Values estimated by a neural network for known or invented materials (not calculations).

| crystal | symmetry | functional | remark | result |
|---|---|---|---|---|
| F-43m CdS(100) covered by R-3m Ti<sub>5</sub>Al<sub>2</sub>C<sub>3</sub>(0001), lattice match 2 | - | ML-r2SCAN+rVV10 | this method failed a lab check | separation work 3.6 J/m² |
| Ge<sub>0.9375</sub>Sn<sub>0.0625</sub>–Si<sub>0.34375</sub>Ge<sub>0.65625</sub> heterointerface (substrate: Si<sub>0.75</sub>Ge<sub>0.25</sub>(001)) | - | ML-HSE06 + SOC | this method failed a lab check | valence band discontinuity ΔE<sub>v</sub> (positive if higher in Ge<sub>0.9375</sub>Sn<sub>0.0625</sub>) 0.5 eV |
| P63/mmc WSe2(0001) on Pnma SrHfO3(010) | - | ML-r2SCAN+rVV10 with HSE06 band edges | - | valence band discontinuity ΔE<sub>v</sub> (positive if higher in WSe<sub>2</sub>) 1.5 eV |
| Mg<sub>7</sub>Y<sub>6</sub> | R-3 | ML-DFT-r2SCAN | - | formation energy from the elements 0.0 eV per atom |
| Gd<sub>5</sub>Si<sub>3</sub> in contact with c-BN(001) | - | ML-r2SCAN with HSE06 band edges | this method failed a lab check; 4f levels left out | electron barrier height 3.3 eV |
| SmY3Ti4O14 | R-3m | ML-DFT-r2SCAN | - | hole mass 1.6 m₀ |
| AcIn3 | I4/mmm | ML-DFT-r2SCAN | - | formation energy from the elements -0.5 eV per atom |
| Zr<sub>3</sub>SiO<sub>8</sub> (211) | P-43m | ML-r2SCAN+rVV10 | - | E<sub>surf</sub> 1.8 J/m² |
| β-Al<sub>0.75</sub>Ga<sub>1.25</sub>O<sub>3</sub>–β-Al<sub>1.25</sub>Ga<sub>0.75</sub>O<sub>3</sub> heterointerface (substrate: β-Al<sub>1.5</sub>In<sub>0.25</sub>Ga<sub>0.25</sub>O<sub>3</sub>(010)) | - | an ML model of a dielectric-dependent hybrid + SOC | this method failed a lab check | conduction band discontinuity ΔE<sub>c</sub> (positive if higher in β-Al<sub>1.25</sub>Ga<sub>0.75</sub>O<sub>3</sub>) 0.5 eV |
| MgEuO<sub>4</sub> | C2/m | ML-DFT-r2SCAN | - | electronic contribution to the dielectric constant 5.1 |
| Ba solute in Au at 750 K | - | ML-DFT-r2SCAN | - | grain boundary segregation free energy -1.6 eV |
| VAg<sub>3</sub>Se<sub>3</sub> (210) | Pnma | ML-DFT-r2SCAN | - | ionization potential (IP) 5.3 eV |
| AlNa<sub>2</sub>Si<sub>3</sub>ON<sub>5</sub> | P3<sub>1</sub> | ML-DFT-r2SCAN | - | hole mass 2.8 m₀ |
| Zn<sub>2</sub>GeN<sub>2</sub> | I4<sub>1</sub>/amd | ML-DFT-r2SCAN | - | formation energy from the elements 0.0 eV per atom |
| CaSn2W3Se3S6 | P-4 | ML-DFT-r2SCAN | - | shear modulus G 17 GPa |
| In<sub>0.5</sub>Ga<sub>0.5</sub>As–Cd<sub>0.0625</sub>Mg<sub>0.9375</sub>Se heterointerface (substrate: GaAs(001)) | - | ML-HSE06 + SOC | this method failed a lab check | conduction band discontinuity ΔE<sub>c</sub> (positive if higher in Cd<sub>0.0625</sub>Mg<sub>0.9375</sub>Se) 0.7 eV |